Machine-learning estimates.

Within ML-HSE06 on a learned potential's paths, Mg migration by the interstitial mechanism in MgS (F-43m) (charge: 2, path: the easiest) is found to have a migration energy of 1.06 eV.

Fd-3m SrPd2(110) on R-3c TeO3(01-12) was studied in ML-r2SCAN+rVV10 with HSE06 band edges (remark: this method failed a lab check), where its electron Schottky barrier equals -0.21 eV.

Na₆Be₉AlGaO₁₅ (P1) was studied in ML-r2SCAN, where its ε(0) equals 7.2.

A Pd dopant on an O site (Pd_O) in ZnIn₂O₄ (Fd-3m) was studied in ML-r2SCAN with HSE06 band edges (remark: further charges may be stable), where its transition level ε(−/0) measured from the VBM equals 2.83 eV.